O8P2SrTh (No. 135) by ML-DFT-HSE06 -> estimated energy band gap 7.07 eV
Gd21Ho3LaO48Y7 (No. 43) by ML-DFT-HSE06 (remark: 4f levels left out) -> estimated energy band gap 5.27 eV
Ge3MoO6 (No. 15) by ML-DFT-HSE06 -> estimated energy band gap 2.75 eV
CsP3Rb (No. 69) by ML-DD-r²SCANH -> estimated energy band gap 1.86 eV
ordered Cs0.75Rb0.25BrF2 (No. 166) by ML-DFT-HSE06 -> estimated energy band gap 4.08 eV
C8MoN32Si15 (No. 1) by ML-DFT-HSE06 -> estimated energy band gap 1.94 eV
Al8O14Pt (No. 26) by ML-DFT-HSE06 -> estimated energy band gap 3.76 eV
Ca3(VO4)2 (Fdd2) by ML-DFT-HSE06 -> estimated energy band gap 5.11 eV
Ag2NS4Ti (No. 82) by ML-DFT-HSE06 -> estimated energy band gap 0.00 eV
Ba4Na2O11Ru2 (No. 38) by ML-DFT-HSE06 -> estimated energy band gap 1.36 eV
Ca4NiPt3O11 (C2/m) by ML-G0W0 with spin-orbit coupling -> estimated energy band gap 3.21 eV
Co2GaO6Rh (No. 146) by ML-DFT-HSE06 -> estimated energy band gap 3.02 eV
BMn11Ge11O33(CO3) (P1) by ML-DFT-HSE06 -> estimated energy band gap 2.38 eV
MgO4Se (No. 63) by ML-DFT-HSE06 -> estimated energy band gap 5.34 eV
CoF5In (No. 42) by ML-DFT-HSE06 -> estimated energy band gap 3.88 eV
Al3Ca2S6 (No. 217) by ML-HSEsol -> estimated energy band gap 0.78 eV
Mo2Na2O7 (No. 12) by ML-DFT-HSE06 -> estimated energy band gap 4.97 eV
Ba3Tc2O7 (I4/mmm) by ML-DFT-HSE06 -> estimated energy band gap 2.76 eV
Ba2NbO6Tb (No. 87) by ML-DFT-HSE06 (remark: 4f levels left out) -> estimated energy band gap 4.59 eV
Ba3MoN3 (No. 176) by ML-DFT-HSE06 -> estimated energy band gap 0.00 eV
ordered Cs0.5K0.5Al3GeSb2 (No. 31) by ML-DFT-HSE06 -> estimated energy band gap 0.70 eV
As6In5Li3O25Pb (No. 8) by ML-DFT-HSE06 -> estimated energy band gap 4.00 eV
C18H19BrO2 (No. 4) by ML-DFT-HSE06 -> estimated energy band gap 4.29 eV
O5SeSn (No. 15) by an ML model of an optimally tuned hybrid -> estimated energy band gap 5.26 eV
CaF4O4SSrZn (No. 119) by ML-DFT-HSE06 -> estimated energy band gap 6.78 eV
BiCaLaTe (No. 8) by ML-DFT-HSE06 -> estimated energy band gap 0.72 eV
LuO6RbSe2 (No. 186) by ML-HSE06+D3 -> estimated energy band gap 5.97 eV
CoInO5Ti (No. 8) by ML-DD-RSH-CAM with spin-orbit coupling -> estimated energy band gap 3.89 eV
Cs2Cu2I6Mg (No. 11) by ML-DFT-HSE06 -> estimated energy band gap 3.43 eV
C16H14F6N4O6S2Ge2 (No. 2) by ML-DFT-HSE06 -> estimated energy band gap 4.01 eV
O3VZn (No. 63) by ML-DFT-HSE06 -> estimated energy band gap 3.80 eV
Lu16RhS12Sc3 (No. 99) by ML-DFT-HSE06 -> estimated energy band gap 0.00 eV